Surrogate-model predictions

NiMnSb(111)/cubic ZrO2(110) junction by ML-r2SCAN+rVV10 (remark: this method failed a lab check: work of separation) -> work of separation 2.13 J/m²
Bi2O2Se(103)/Bi2In4S9(100) junction by ML-r2SCAN+rVV10 -> work of separation 0.48 J/m²
Pm-3m LaCd(111) on P-31m Ta2N(11-2-1) by ML-r2SCAN+rVV10 -> work of separation 2.34 J/m²
Pb(100)/Fe(111) junction by ML-r2SCAN+rVV10 -> work of separation 2.38 J/m²
TiSi2(001) (C49 type)/Ni(001) interface by ML-r2SCAN+rVV10 (remark: this method has passed no lab check, and failed one on pairs that react) -> work of separation 4.49 J/m²
R-3m Bi(01-12) on Pm-3m ScAl3(111) by ML-r2SCAN+rVV10 -> work of separation 1.35 J/m²
Ni3Se2(10-11)/Pt(100) junction by ML-r2SCAN+rVV10 -> work of separation 2.49 J/m²
TaB(010)/Pd5B2(100) junction by ML-r2SCAN+rVV10 -> work of separation 4.49 J/m²
Ir(111) on NiGe(011) (MnP structure) by ML-r2SCAN+rVV10 (remark: this method has passed no lab check, and failed one on pairs that react) -> work of separation 3.11 J/m²
Nb2C(201)/AlGaN2(010) [wurtzite (10-10)] junction by ML-r2SCAN+rVV10 (remark: this method failed a lab check: work of separation) -> work of separation 2.95 J/m²
P6/mmm YB2(10-11) on R-3m RbTbSe2(10-14) by ML-r2SCAN+rVV10 (remark: this method failed a lab check: work of separation) -> work of separation 1.08 J/m²
Pnnm CrB4(100) on Fm-3m TaC(100) by ML-r2SCAN+rVV10 -> work of separation 3.46 J/m²
Ti2AlC(0001)/NdScO3(100) junction by ML-r2SCAN+rVV10 (remark: this method failed a lab check: work of separation) -> work of separation 2.58 J/m²
FePt(001)/Zn2SnO4(101) [spinel (111)] junction by ML-r2SCAN+rVV10 (remark: this method failed a lab check: work of separation) -> work of separation 1.9 J/m²
SrHg(110)/Pt3Si(11-1) junction by ML-r2SCAN+rVV10 -> work of separation 2.55 J/m²
Y2BiO2(001)/Zr3Te(100) junction by ML-r2SCAN+rVV10 -> work of separation 2.42 J/m²